1. Pmn21 Cu3PSe4(110) on Fm-3m SrO(100), fit 2: ML-r2SCAN+rVV10 with HSE06 band edges valence offset (film less substrate) 1.07 eV
2. ScTiRh (space group P4/nmm), Rh and Ti on each other's sites, charge: 0: ML-r²SCAN energy to exchange two nearby atoms 1.56 eV
3. (001)-oriented orthorhombic ZrTaAs surface (space group Pnma): ML-r²SCAN surface energy 1.97 J/m2
4. monoclinic MnZn<sub>5</sub>CoNi<sub>12</sub>Rh<sub>2</sub> (space group C2/m), Co diffusing interstitially, path: the easiest: ML-r2SCAN on a learned potential's paths migration barrier 0.61 eV